* (0001) Ru₂CuTe₆ surface (space group P-31m, #162): ML-r2SCAN+D4 electron work function 4.89 eV
* Rb3La3PuO8 (space group R-3m): ML-DFT (r2SCAN) formation enthalpy -2.95 eV/atom
* Ti (space group P6₃/mmc, #194), dilute limit of In doping: ML-DFT (r2SCAN) ΔH_sol (elemental solute reference) -0.63 eV
* La7Gd8HoHfO26 (space group P-1), (1-10) surface: ML-DFT (r2SCAN) surface energy per unit area 1.03 J/m²
* CoMgAsO4 (space group Cmcm): ML-hybrid DFT (HSE06) predicted Eg 3.71 eV
* a-SiO₂/a-HfO₂ heterostructure with a ternary oxide interlayer of 50 cation% Ra and 50 cation% Th: ML-DFT (r2SCAN) (remark: a learned potential made the glass; this method failed a lab check; the HfO2 is largely crystalline) threshold voltage shift -0.789 V
* amorphous Mg51Hf22Sn19In8 oxide: ML-r2SCAN+rVV10 (remark: a learned potential made the glass) Young's modulus 134 GPa
* FeTi₄Ge₂TaO₁₆ (space group C2/m, #12): ML-r2SCAN+U bulk modulus B 233 GPa
* amorphous Ge8Si7Te48Se37: ML-r2SCAN+rVV10 (remark: a learned potential made the glass) mass density (ρ) 4.83 g/cm³
* amorphous silver-arsenic-sulfur (6 at.% Ag, 16 at.% As and 78 at.% S): ML-r2SCAN with HSE06's shift (remark: a learned potential made the glass; this method failed a lab check) predicted optical band gap (Tauc) 1.75 eV
* Al5As3S3 (space group P3m1): ML-r2SCAN+rVV10 predicted Eg 1.82 eV
* HfSn deposited on O-terminated diamond(110): ML-r2SCAN with HSE06 band edges (remark: this method failed a lab check) Ec − EF at the interface 3.09 eV
* ScAg₄ deposited on aluminum nitride (0001): ML-r2SCAN with HSE06 band edges (remark: this method failed a lab check) Ec − EF at the interface 2.59 eV
* rhombohedral KLaTe₂(11-20)/orthorhombic SrCaSi(001) heterojunction: ML-r2SCAN+rVV10 with HSE06 band edges band offset VBM(KLaTe₂) − VBM(SrCaSi) -1.56 eV
* Mo₃Nd₂Rb₆Br₁₅O₆ (space group P2₁/c, #14): ML-r2SCAN+U hole eff. mass 12.9 m₀
* PbK₂Cl₄ (space group Pbam, #55): ML-hybrid DFT (HSE06) predicted Eg 4.48 eV